tantalum containing dissolved bismuth at 900 kelvin was studied in ML-r2SCAN meta-GGA, where its free energy of segregation to grain boundaries equals -0.7 eV.